Estimates from a network trained on simulations for possibly hypothetical materials:

When ZrGeSeO3 (Pbcm) is calculated with ML-r2SCAN+rVV10, the predicted V(dE_g/dV) is -0.17 eV.